ML-r2SCAN gives K2SrMg2H8 in R-3m a r²SCAN energy gap without spin-orbit interaction of 3.78 eV.

ML-r2SCAN gives CuBiW2O8 in P-1 a r²SCAN energy gap without spin-orbit interaction of 1.17 eV.

ML-r2SCAN predicts that K2BaSeCl8 in P21/c has a r²SCAN energy gap without spin-orbit interaction of 3.03 eV.

ML-r2SCAN gives CsInBr2F2 in P4/mmm a r²SCAN energy gap without spin-orbit interaction of 3.22 eV.

ML-r2SCAN predicts that C6H2KV3O7 in P21/m has a r²SCAN energy gap without spin-orbit interaction of 0.48 eV.

ML-r2SCAN gives Ba2ScBO5 in Imma a r²SCAN energy gap without spin-orbit interaction of 3.57 eV.

ML-r2SCAN gives KRhF4 in C2/c a r²SCAN energy gap without spin-orbit interaction of 1.35 eV.

ML-r2SCAN predicts that Sr3Ti2O7 in Imm2 has a r²SCAN energy gap without spin-orbit interaction of 2.53 eV.

ML-r2SCAN gives SrYN2S6 in P21/c a r²SCAN energy gap without spin-orbit interaction of 1.91 eV.

ML-r2SCAN predicts that KSrHgBi in F-43m has a r²SCAN energy gap without spin-orbit interaction of 0.90 eV.

ML-r2SCAN predicts that H34C30BrN9 in C2/m has a r²SCAN energy gap without spin-orbit interaction of 2.91 eV.

ML-r2SCAN predicts that K5HBr4 in I4/mmm has a r²SCAN energy gap without spin-orbit interaction of 4.01 eV.

ML-r2SCAN predicts that Ba4CuSe5 in I4 has a r²SCAN energy gap without spin-orbit interaction of 0.44 eV.

ML-r2SCAN gives K2MgZrS4 in P2/m a r²SCAN energy gap without spin-orbit interaction of 1.42 eV.

ML-r2SCAN predicts that Se22H24N2O6 in P-1 has a r²SCAN energy gap without spin-orbit interaction of 1.44 eV.

ML-r2SCAN gives Rb2PuI5Cl in I4mm a r²SCAN energy gap without spin-orbit interaction of 0.63 eV.